Machine-learning estimates, not calculations

compound, theory, remark, result
AlSb(111)A [F-43m]/Ge2Sb2Te5(0001) [P-3m1] interface, ML-estimated r2SCAN+rVV10, -, separation work 0.49 J/m^2
Fd-3m LaPt2(110) on Pnna SnWO4(010), ML-estimated r2SCAN+rVV10, this method failed a lab check: work of separation, separation work 2.13 J/m^2
BaF2(110) [Fm-3m]/SrCeN2(10-14) [R-3m] interface, ML-estimated r2SCAN+rVV10, -, separation work 0.71 J/m^2
Fm-3m Fe3Si(110) on Fm-3m Rh(110), ML-estimated r2SCAN+rVV10, -, separation work 4.97 J/m^2
Pd(001) in contact with TaC(001), ML-estimated r2SCAN+rVV10, "this method has passed no lab check, and failed one on pairs that react", ideal work of separation (W_sep) 3.32 J/m^2
Pd4S(001) [P-42_1c]/Cs(110) [Im-3m] interface, ML-estimated r2SCAN+rVV10, -, separation work 1.72 J/m^2
Ta5N6(0001) [P6_3/mcm]/PdCoO2(0001) [R-3m] interface, ML-estimated r2SCAN+rVV10, -, separation work 4.85 J/m^2
Au(111) [Fm-3m]/ScPd3(111) [Pm-3m] interface, ML-estimated r2SCAN+rVV10, -, separation work 3.01 J/m^2
TaNi3(010) [Pmmn]/MnIr(101) [P4/mmm] interface, ML-estimated r2SCAN+rVV10, -, separation work 4.51 J/m^2
MoP(10-10) [P-6m2]/Nd2O3(01-11) [P-3m1] interface, ML-estimated r2SCAN+rVV10, this method failed a lab check: work of separation, separation work 1.11 J/m^2
P212121 As2O5(100) on Fm-3m BaO(100), ML-estimated r2SCAN+rVV10, -, separation work 1.48 J/m^2
MnSb(10-10) [P6_3/mmc]/NbN(10-10) [P-6m2] interface, ML-estimated r2SCAN+rVV10, -, separation work 1.48 J/m^2
Fe3Al(111) [Fm-3m]/NiS(02-21) [R3m] interface, ML-estimated r2SCAN+rVV10, -, separation work 3.22 J/m^2
Rb2Te(110) [Fm-3m]/TiS3(10-1) [P2_1/m] interface, ML-estimated r2SCAN+rVV10, -, separation work 0.37 J/m^2
TaN(10-11) [P-62m]/CuAl2(101) [I4/mcm] interface, ML-estimated r2SCAN+rVV10, -, separation work 2.54 J/m^2
YMg(100) [Pm-3m]/NaCl(100) [Fm-3m] interface, ML-estimated r2SCAN+rVV10, this method failed a lab check: work of separation, separation work 0.7 J/m^2
Os(0001) [P6_3/mmc]/AlF3(11-20) [R-3c] interface, ML-estimated r2SCAN+rVV10, this method failed a lab check: work of separation, separation work 0.49 J/m^2
P4/mmm MnPt(001) on I4/mcm Ta2Si(101), ML-estimated r2SCAN+rVV10, -, separation work 4.03 J/m^2
CoGe(001) [C2/m]/GaAs(100) [F-43m] interface, ML-estimated r2SCAN+rVV10, this method failed a lab check: work of separation, separation work 2.67 J/m^2
Mo3Ge(110) [Pm-3n]/SiC2N4(110) [Pn-3m] interface, ML-estimated r2SCAN+rVV10, this method failed a lab check: work of separation, separation work 1.34 J/m^2
NiSi(111) [Pnma]/RuO2(110) [P4_2/mnm] interface, ML-estimated r2SCAN+rVV10, -, separation work 2.62 J/m^2
P21/c SrBiO3(010) on Fd-3m ZnGa2O4(110), ML-estimated r2SCAN+rVV10, -, separation work 2.2 J/m^2
V2GaC(0001) [P6_3/mmc]/YSi(010) [Cmcm] interface, ML-estimated r2SCAN+rVV10, -, separation work 2.8 J/m^2
NbSe2(0001) [P6_3/mmc]/K2S(111) [Fm-3m] interface, ML-estimated r2SCAN+rVV10, this method failed a lab check: work of separation, separation work 0.34 J/m^2